Estimated by a model fitted to DFT

Calculations on the Al_Zr-V_Zr complex in HfZrO4 in Pc (an ordered alloy) with ML-predicted HSE06 (remark: shallow levels aren't counted) yield a transition level above valence band (-1/-3) of 1.84 eV.

With ML-predicted HSE06, we obtain for the P_O-V_O pair in baddeleyite-type HfO2 (remark: shallow levels aren't counted) a thermodynamic charge transition level (+3/+1) from the valence band of 2.04 eV.

With surrogate HSE06, we obtain for a complex of an extra, interstitial hydrogen atom and a potassium atom at an interstitial site in wurtzite GaN (remark: shallow levels aren't counted) a E(+2/0) − E_VBM of 2.3 eV.

With ML-predicted HSE06, we obtain for the 1NN complex of Ti at a site normally held by Sr with the Zr_Sr substitutional defect in tetragonal SrTiO3 (remark: shallow levels aren't counted) a +2/+1 ionization level above the VBM of 3.23 eV.